Learned estimates of DFT results for materials that may not exist (not simulated directly).

With ML-r2SCAN meta-GGA, we obtain for monoclinic Ti2MoAs4Pb4O21 in #15 a ΔHf of -1.9 eV atom⁻¹.
With ML-r²SCAN+rVV10, we obtain for Si21.1B8Zr5.5O65.3 glass (remark: a learned potential made the glass) a mass density of 2.6 g/cm^3.